Rough figures, taken from calculations and perturbed at random

approximate DFT-HSE06 gives a C_Ga-C_N pair in GaN an association energy (energy cost of separating the pair) for neutral defects of 4.25 eV.
approximate DFT-HSE06 gives a Si_Al-O_i pair in corundum (Al2O3) an association energy (energy cost of separating the pair) for Si_Al⁺ + O_i⁺ → (Si_Al–O_i)²⁺ of -0.49 eV.
approximate DFT-HSE06 gives a H_i-H_i pair in 3C-CSi an association energy (energy cost of separating the pair) for H_i⁺ + H_i⁺ → (H_i–H_i)²⁺ of 0 eV.
approximate DFT-HSE06 gives a S_Si-F_i pair in Si a (+/0) donor level above the valence band of 0.87 eV.